Approximate values: calculated results with some random noise added.

Turning to Zr-site Ga paired with Zr-site Ga in baddeleyite (O2Zr), the approximate PBE0 E_bind (energy cost of separating the pair) for Ga_Zr[0] + Ga_Zr[0] → (Ga_Zr-Ga_Zr)[0] amounts to about 1.7 eV.
If you need the E_bind (energy cost of separating the pair) for Si_Ge[0] + F_i[+] → (Si_Ge-F_i)[+] for Si on Ge's site next to interstitial F in diamond-cubic Ge (Fd-3m), approximate HSE06 gives about 0.6 eV.
Going by approximate r2SCAN, the E_bind (energy cost of separating the pair) for Sb_Sn[+] + V_Sn[3−] → (Sb_Sn-V_Sn)[2−] for a Sn-site vacancy paired with Sn-site Sb in rutile O2Sn (remark: Sb_Sn–v_Sn can rearrange into a lower defect; v_Sn can rearrange into a lower defect) should be 2.03 eV.
In the approximate HSE06 description of an In-site vacancy paired with O-site F in cubic In2O3, the E_bind (energy cost of separating the pair) for Fermi level at the conduction band minimum is 1.8 eV.
Estimated E_bind (energy cost of separating the pair) for Fermi level in the middle of the gap for Ga-site Ca paired with Ga-site C in wurtzite GaN (approximate HSE06): about 1.58 eV.
Evaluating the E_bind (energy cost of separating the pair) for P_Si[+] + O_i[−] → (P_Si-O_i)[0] for P on Si's site next to interstitial O in α-quartz SiO2 (P3221) with approximate HSE06 gives 1.9 eV.
The approximate PBE0 prediction for the E_bind (energy cost of separating the pair) for Al_Hf[−] + La_Hf[−] → (Al_Hf-La_Hf)[2−] of Al on Hf's site next to La on Hf's site in HfZrO4 (Pc, an ordered alloy) is about 0.18 eV.
The approximate r2SCAN data give the E_bind (energy cost of separating the pair) for In_Cd[+] + V_Cd[2−] → (In_Cd-V_Cd)[−] for In on Cd's site next to a vacancy of Cd in zinc-blende CdTe (F-43m) as about 0.67 eV.
With the approximate HSE06 functional, the E_bind (energy cost of separating the pair) for Fermi level at the valence band maximum for Si-site Mg paired with C-site F in 4H-CSi works out to about 2.15 eV.
Modelling Al on Ge's site next to Ga on Ge's site in rutile GeO2 (P42/mnm) (remark: the host may rearrange around Al_Ge–Ga_Ge(+1)) with approximate HSE06, one finds that the E_bind (energy cost of separating the pair) for Fermi level at the valence band maximum is about 0.4 eV.
The value we adopt for the approximate r2SCAN E_bind (energy cost of separating the pair) for V_Al[−] + V_O[2+] → (V_Al-V_O)[+] of a vacancy of Al next to a vacancy of O in rhombohedral LaAlO3 (R-3c) (remark: the host may rearrange around v_Al–v_O(+1); the host may rearrange around v_Al(-1)) is 2.2 eV.
Our approximate r2SCAN estimate of the E_bind (energy cost of separating the pair) for Na_Zn[−] + V_Zn[−] → (Na_Zn-V_Zn)[2−] for a Zn-site vacancy paired with Zn-site Na in B4 OZn (remark: a level of Na_Zn may be missing) is about -0.11 eV.
In the case of the H interstitial paired with Hf-site Ba in monoclinic HfO2 (remark: the host may rearrange around Ba_Hf–H_i(+1); the host may rearrange around Ba_Hf(+1); a lower state of Ba_Hf(+1) may be missing), the E_bind (energy cost of separating the pair) for Fermi level at the host's own trapped hole's level from approximate HSE06 is about -0.16 eV.
We consider a B-site vacancy paired with N-site C in h-BN (P6_3/mmc, hexagonal) (remark: C_N–v_B can rearrange into a lower defect; v_B can rearrange into a lower defect), for which the approximate r2SCAN E_bind (energy cost of separating the pair) for C_N[0] + V_B[−] → (C_N-V_B)[−] is about 1.50 eV.
